{"formula": "La3O2Se2", "sg": "C2/m, No. 12", "xc": "ML-r2SCAN meta-GGA", "remark": "without LO-TO splitting", "highest zone-center phonon frequency [cm⁻¹]": 403}
{"formula": "Na5Tm4Ti4O16F", "sg": "I-4, No. 82", "xc": "ML-r2SCAN meta-GGA", "remark": "without LO-TO splitting", "highest zone-center phonon frequency [cm⁻¹]": 808}
{"formula": "NiIrCl6", "sg": "P-3m1, No. 164", "xc": "ML-r2SCAN+rVV10", "remark": "without LO-TO splitting", "highest zone-center phonon frequency [cm⁻¹]": 345}
{"formula": "Ti3Mn3Co2Te2O20", "sg": "Immm, No. 71", "xc": "ML-r2SCAN+rVV10", "remark": "without LO-TO splitting", "highest zone-center phonon frequency [cm⁻¹]": 807}
{"formula": "BaSr2CrO5", "sg": "I4/mcm, No. 140", "xc": "ML-r2SCAN+U", "remark": "without LO-TO splitting", "highest zone-center phonon frequency [cm⁻¹]": 790}
{"formula": "BeSnP2", "sg": "I-42d", "xc": "ML-r2SCAN meta-GGA", "remark": "without LO-TO splitting", "highest zone-center phonon frequency [cm⁻¹]": 575}
{"formula": "NaCa2FeTi4O12", "sg": "Pm, No. 6", "xc": "ML-r2SCANh", "remark": "without LO-TO splitting", "highest zone-center phonon frequency [cm⁻¹]": 834}
{"formula": "CoHf11O24", "sg": "Immm, No. 71", "xc": "ML-r2SCAN+U", "remark": "without LO-TO splitting", "highest zone-center phonon frequency [cm⁻¹]": 792}
{"formula": "Y6As2PS3", "sg": "C2/m, No. 12", "xc": "ML-r2SCAN meta-GGA", "remark": "without LO-TO splitting", "highest zone-center phonon frequency [cm⁻¹]": 296}
{"formula": "ScCPb", "sg": "P-62m, No. 189", "xc": "ML-r2SCAN meta-GGA", "remark": "without LO-TO splitting", "highest zone-center phonon frequency [cm⁻¹]": 831}
{"formula": "SrCd2P2", "sg": "P-3m1, No. 164", "xc": "ML-r2SCAN meta-GGA", "remark": "without LO-TO splitting", "highest zone-center phonon frequency [cm⁻¹]": 250}
{"formula": "Mg2SiO4", "sg": "P2_1/c, No. 14", "xc": "ML-HSE06 hybrid DFT", "remark": "without LO-TO splitting", "highest zone-center phonon frequency [cm⁻¹]": 1040}
{"formula": "RbScTi2O6", "sg": "I4, No. 79", "xc": "ML-PBE0", "remark": "without LO-TO splitting", "highest zone-center phonon frequency [cm⁻¹]": 846}
{"formula": "KMn2(PO4)3", "sg": "P2_13, No. 198", "xc": "ML-r2SCAN+U", "remark": "without LO-TO splitting", "highest zone-center phonon frequency [cm⁻¹]": 1206}
{"formula": "Sr9LaY2Sb9", "sg": "P6_3mc, No. 186", "xc": "ML-r2SCAN+rVV10", "remark": "without LO-TO splitting", "highest zone-center phonon frequency [cm⁻¹]": 178}
{"formula": "CaBe2Se3", "sg": "Cc, No. 9", "xc": "ML-r2SCAN meta-GGA", "remark": "without LO-TO splitting", "highest zone-center phonon frequency [cm⁻¹]": 543}
{"formula": "Ni3TiO5", "sg": "P1, No. 1", "xc": "ML-r2SCAN+U", "remark": "without LO-TO splitting", "highest zone-center phonon frequency [cm⁻¹]": 691}
{"formula": "LaBi7Si8O28", "sg": "C2", "xc": "ML-r2SCAN meta-GGA", "remark": "without LO-TO splitting", "highest zone-center phonon frequency [cm⁻¹]": 1069}
{"formula": "Cd5Cu3Ru2F25", "sg": "Cmcm, No. 63", "xc": "ML-r2SCAN meta-GGA", "remark": "without LO-TO splitting", "highest zone-center phonon frequency [cm⁻¹]": 639}
{"formula": "Mg2Fe3SbO9", "sg": "P-1", "xc": "ML-r2SCAN+U", "remark": "without LO-TO splitting", "highest zone-center phonon frequency [cm⁻¹]": 735}
{"formula": "Mn2MoO6", "sg": "P3", "xc": "ML-r2SCAN+U", "remark": "without LO-TO splitting", "highest zone-center phonon frequency [cm⁻¹]": 780}
{"formula": "La8SbPPt2Se4", "sg": "Pm, No. 6", "xc": "ML-r2SCAN+rVV10", "remark": "without LO-TO splitting", "highest zone-center phonon frequency [cm⁻¹]": 199}
{"formula": "CoZnSe2", "sg": "R3m, No. 160", "xc": "ML-r2SCAN+rVV10", "remark": "without LO-TO splitting", "highest zone-center phonon frequency [cm⁻¹]": 245}
{"formula": "Mg5Ga4SnP2N12", "sg": "P2_1, No. 4", "xc": "ML-HSE06 hybrid DFT", "remark": "without LO-TO splitting", "highest zone-center phonon frequency [cm⁻¹]": 927}